Predictions of a model fitted to DFT for materials that may not exist

## Zn₃Ge₂ZrO₉ (P-3m1)
ML-r²SCAN+U results
remark: without LO-TO splitting
ω_max(Γ): 791 cm^-1

## MgMoO₄·H₂O (P-1), Ga incorporated on the Mg sublattice
ML-DD-RSH-CAM results
remark: further charges may be stable
transition level ε(+/0) measured from the VBM: 6.2 eV

## BaAsF₅ (P-1)
ML-r²SCAN+U and HSE06 results
εs: 9

## Nb₃Ge (110) [Pm-3n]/LaAsTe (001) [Pnma] interface
ML-r²SCAN+rVV10 with HSE06 band edges results
remark: this method failed a lab check
n-type Schottky barrier height: 0.0 eV

## Ba₅Ga₆O₁₄ (Cmc2₁)
ML-r²SCAN, quasi-harmonic to first order results
mean linear thermal expansion coefficient at 300 K from r2SCAN: 8 ppm/K

## Pd₅Si₃ (P6₃/mcm), (10-12) slab
ML-PBEsol results
E_vac − EF: 4.9 eV

## Cu₂CdSnS₂Se₂ (C2), Ag incorporated on the Cd sublattice, under the most favorable growth conditions for the defect
ML-r²SCAN+rVV10 with HSE06 band edges results
remark: further charges may be stable
formation energy ΔEf with the Fermi level at the center of the bandgap: 0.4 eV

## CaGdCuSeS₂ (Pmm2)
ML-r²SCAN0 results
formation energy from the elements: -1.9 eV atom⁻¹

## CuMg₁₄CdO₁₆ (Pmmm)
ML-r²SCAN+U results
K0: 166 GPa

## K₂Ni₂O₃ (I2₁3), O vacancy
ML-DD-RSH-CAM results
remark: further charges may be stable
transition level ε(0/−) measured from the VBM: 4.0 eV

## Ba₄CaMg₃Ti₄Pt₈ (R-3)
ML-r2SCAN results
unscreened plasma frequency: 1.7 eV

## La12AgIr2Ru2Rh2N (P3m1)
ML-r2SCAN results
formation energy from the elements: -0.6 eV atom⁻¹